Rough figures, taken from calculations and perturbed at random.

The approximate DFT (r2SCAN) value of the maximum saddle-point energy of jumps in which the solute moves for migration of the Na_Mg–V_Mg pair in MgO (magnesia) (q=-3) (remark: The guest and the vacancy have formal charges of one sign, so they may repel, and be kept together only by the definition) is 1.02 eV.
What does approximate hybrid DFT (HSE06) give for the interfacial segregation energy (Ge bulk reference) of zinc replacing germanium or silicon at the interface between the Ge layer and the Si0.25Ge0.75(001) substrate (2D concentration of 1.59×10¹⁴ atoms per cm²) (remark: the alloy is an ordered stand-in)? about 0.1 eV.
The approximate PBE0 prediction for the binding energy of the complex (Hf_Al^{×} + Hf_Al^{×} ⇌ (Hf_Al–Hf_Al)^{×}, energy cost of separating the pair) of the Hf_Al–Hf_Al center in AlN (aluminum nitride) is 1.3 eV.
The interfacial segregation energy relative to bulk In0.5Ga0.5P that approximate DFT (r2SCAN) assigns to As_P at the In0.5Al0.5P/In0.5Ga0.5P(001) interface (2D concentration of 0.78×10¹⁴ atoms per cm²) is -0.04 eV.
Using approximate hybrid DFT (HSE06), we find that the three-dimensional migration energy for Cu migration by the interstitial mechanism in HfO2 (P21/c, monoclinic, charge +2, unpaired electrons: 1) is about 3.0 eV.
Note that the approximate hybrid DFT (HSE06) metastable (+7/+6) transition level below the conduction band for the C_O–H_i center in polar orthorhombic hafnium dioxide (Pca21) (remark: the host may rearrange around C_O–H_i(+7); C_O–H_i(+7) may not be converged) is 3.75 eV.
If you need the binding energy of the complex (Ti_Al^{×} + Zn_Al′ ⇌ (Ti_Al–Zn_Al)′, energy cost of separating the pair) for Ti on Al's site next to Zn on Al's site in wurtzite AlN (P63mc), approximate PBE0 gives about 0.41 eV.
The approximate hybrid DFT (HSE06) data give the interfacial segregation energy (Ge bulk reference) for substitutional B on the Ge site at the GaAs/Ge(110) interface (2D concentration of 1.46×10¹⁴ atoms per cm²) as about 0.07 eV.
Checked the approximate hybrid DFT (HSE06) metastable (0/-1) acceptor level below the conduction band for the Mg_Hf–Ti_Hf center in HfZrO4 (HZO) (Pc, ordered alloy phase) and got about 4.4 eV.
With approximate DFT (r2SCAN), the binding energy between a solute atom and a vacancy (positive if favourable) for Zn migration by the vacancy mechanism in Ir (Fm-3m, fcc, on Ir's site, paired with a vacancy of Ir) is about -0.05 eV.
